ML-r2SCAN+rVV10 predicts that an Os (0001) coating on GaPO₄ (011̄2) (remark: this method failed a lab check) has an interfacial work of separation of 1.4 J/m^2.
ML-r2SCAN+rVV10 predicts that an AgMg (110) coating on Li₂O (111) (remark: this method failed a lab check) has an interfacial work of separation of 0.4 J/m^2.
ML-r2SCAN+rVV10 predicts that a La (111) coating on Mo-terminated Mo₃Si (110) (remark: this method failed a lab check) has an interfacial work of separation of 3.2 J/m^2.
ML-r2SCAN+rVV10 predicts that an Ag (111) coating on Ta₂C (0001) (remark: this method failed a lab check) has an interfacial work of separation of 3.3 J/m^2.
ML-r2SCAN+rVV10 gives a TiAl (101) coating on B-terminated TiB₂ (0001) (remark: this method failed a lab check) an interfacial work of separation of 5.4 J/m^2.
ML-r2SCAN+rVV10 predicts that a Ga (010) coating on Ca-terminated CaZrO₃ (010) (remark: this method failed a lab check) has an interfacial work of separation of 1.0 J/m^2.
ML-r2SCAN+rVV10 gives a Ta (110) coating on Mo₅Si₃ (101) (remark: this method failed a lab check) an interfacial work of separation of 4.9 J/m^2.
ML-r2SCAN+rVV10 gives a Pt₃Sn (111) coating on TaN-terminated ε-TaN-structured TaN (0001) (remark: this method failed a lab check) an interfacial work of separation of 2.1 J/m^2.
ML-r2SCAN+rVV10 predicts that a Pt₃Sn (111) coating on Sr-terminated SrZrO₃ (101) (remark: this method failed a lab check) has an interfacial work of separation of 1.2 J/m^2.
ML-r2SCAN+rVV10 predicts that a CuPd (110) coating on Sn-terminated SrSnO₃ (010) (remark: this method failed a lab check) has an interfacial work of separation of 1.7 J/m^2.
ML-r2SCAN+rVV10 predicts that a Pt (111) coating on Ta₂C (011̄1) (remark: this method failed a lab check) has an interfacial work of separation of 4.8 J/m^2.
ML-r2SCAN+rVV10 predicts that a Cd (0001) coating on B-terminated AlB₂ (0001) (remark: this method failed a lab check) has an interfacial work of separation of 1.3 J/m^2.
ML-r2SCAN+rVV10 gives a Ca (001) coating on Sb₂O₃ (100) (remark: this method failed a lab check) an interfacial work of separation of 0.9 J/m^2.
ML-r2SCAN+rVV10 gives AgMg(110) on CdF2(110) (fluorite structure) (remark: this method failed a lab check) an interfacial work of separation of 1.6 J/m^2.
ML-r2SCAN+rVV10 predicts that a CoAl (110) coating on Ta₂O₅ (111) (remark: this method failed a lab check) has an interfacial work of separation of 1.2 J/m^2.
ML-r2SCAN+rVV10 predicts that a Ni (111) coating on ReB₂ (112̄0) (remark: this method failed a lab check) has an interfacial work of separation of 5.0 J/m^2.
ML-r2SCAN+rVV10 predicts that a Re (0001) coating on RuB₂ (210) (remark: this method failed a lab check) has an interfacial work of separation of 4.4 J/m^2.
ML-r2SCAN+rVV10 predicts that AgMg(110) on SiO2(110) (rutile structure) (remark: this method failed a lab check) has an interfacial work of separation of 1.3 J/m^2.
ML-r2SCAN+rVV10 predicts that Ni(111) on W2C(111) (ζ-Fe2N structure) (remark: this method failed a lab check) has an interfacial work of separation of 4.0 J/m^2.
ML-r2SCAN+rVV10 predicts that an AgMg (110) coating on N-terminated Ti₃AlN (111) (remark: this method failed a lab check) has an interfacial work of separation of 2.2 J/m^2.
ML-r2SCAN+rVV10 gives an In (101) coating on LaOCl (001) (remark: this method failed a lab check) an interfacial work of separation of 0.3 J/m^2.
ML-r2SCAN+rVV10 gives AgMg(110) on GeO2(100) (rutile structure) (remark: this method failed a lab check) an interfacial work of separation of 1.6 J/m^2.
ML-r2SCAN+rVV10 gives Ga(010) on BaWO4(101) (scheelite structure) (remark: this method failed a lab check) an interfacial work of separation of 0.4 J/m^2.
ML-r2SCAN+rVV10 gives a Ba (110) coating on rutile-structured TiO₂ (100) (remark: this method failed a lab check) an interfacial work of separation of 1.6 J/m^2.